Calculated results with some random noise added

| Crystal | Symmetry | System | Theory | Remark | Result |
|---|---|---|---|---|---|
| zincblende BN | F-43m, No. 216 | interstitial Zr (Zr_i) diffusion, net charge +4 | approximate r²SCAN | In r2SCAN a form with the displaced host atom further from the guest, or the host further rearranged, lies up to 0.6 eV below the lowest compact form | migration barrier (in all three dimensions) 4.19 eV |
| AlN | - | interstitial He (He_i) diffusion, net charge 0 | approximate r²SCAN | - | migration barrier (along [0 0 1]) 2.08 eV |
| bulk 2H-MoS2 | P6_3/mmc, No. 194 | diffusion of the O_S-V_S complex, net charge 0 | approximate HSE06 | At the highest saddle the closed shell isn't the lowest electronic state; If the spin changes on the way, to 2 unpaired electrons, the barrier in r2SCAN could be as low as 2.74 eV; If the spin changes on the way, to 2 unpaired electrons, the barrier in HSE06 could be as low as 2.54 eV | migration barrier (within the (0 0 1) plane) 2.5 eV |
| garnet Y3Al5O12 | Ia-3d, No. 230 | interstitial Pd (Pd_i) diffusion, doubly positive | approximate r²SCAN | - | migration barrier (in all three dimensions) 0.67 eV |
| W | - | interstitial F (F_i) diffusion | approximate r²SCAN | - | migration barrier (in all three dimensions) 0.93 eV |
| wurtzite BeO | P6_3mc, No. 186 | interstitial F (F_i) diffusion, singly negative | approximate HSE06 | - | migration barrier (within the (0 0 1) plane) 0.7 eV |
| InP | - | diffusion of the As_P-V_P complex, singly negative | approximate r²SCAN | - | migration barrier (in all three dimensions) 2.25 eV |
| cuprite Cu2O | Pn-3m, No. 224 | interstitial Br (Br_i) diffusion, singly negative | approximate r²SCAN | The lowest form's or the saddle's largest moves, in the smaller cell and then in HSE06, add up to over 0.8 Å, so HSE06's value is less sure | migration barrier (in all three dimensions) 0.3 eV |
| corundum Al2O3 | R-3c, No. 167 | interstitial Sn (Sn_i) diffusion, net charge +4 | approximate r²SCAN | 1 of the search's elastic bands or relaxations gave no result, which could hide a lower path; In r2SCAN a form with the displaced host atom further from the guest, or the host further rearranged, lies up to 0.4 eV below the lowest compact form | migration barrier (in all three dimensions) 3.98 eV |
| 3C-SiC | F-43m, No. 216 | interstitial K (K_i) diffusion, singly positive, unpaired electrons: 2 | approximate HSE06 | If the spin changes on the way, to 0 unpaired electrons, the barrier in r2SCAN could be as low as 1.42 eV; If the spin changes on the way, to 0 unpaired electrons, the barrier in HSE06 could be as low as 1.24 eV | migration barrier (in all three dimensions) 1.31 eV |
| rhombohedral YOF | R-3m, No. 166 | interstitial Mo (Mo_i) diffusion, doubly positive | approximate r²SCAN | In r2SCAN the search met a form with two or more host atoms on other elements' sites, 3.9 eV under the path's top; The program warned of excitonic_instability at the lowest form or on the highest hop, so an electronic state may not be the lowest | migration barrier (within the (0 0 1) plane) 4.71 eV |
| GaAs | - | interstitial Sb (Sb_i) diffusion, singly positive | approximate r²SCAN | - | migration barrier (in all three dimensions) 1.14 eV |
| rhombohedral LiTaO3 | R3c, No. 161 | interstitial F (F_i) diffusion, singly positive | approximate r²SCAN | The r2SCAN search in 80 sites also met a path whose top is at only about 2.2 eV; At the highest saddle the closed shell isn't the lowest electronic state | migration barrier (in all three dimensions) 2.28 eV |
| Au | - | diffusion of the Cu_Au-V_Au complex | approximate r²SCAN | - | migration barrier (in all three dimensions) 0.17 eV |
| rhombohedral LaAlO3 | R-3c, No. 167 | interstitial Fe (Fe_i) diffusion, triply positive, unpaired electrons: 3 | approximate HSE06 | - | migration barrier (along [1 2 -1]) 2.04 eV |
| bixbyite In2O3 | Ia-3, No. 206 | interstitial Ru (Ru_i) diffusion, net charge +4, unpaired electrons: 2 | approximate r²SCAN | The lowest form's or the saddle's largest moves, in the smaller cell and then in HSE06, add up to over 0.8 Å, so HSE06's value is less sure | migration barrier (in all three dimensions) 2.05 eV |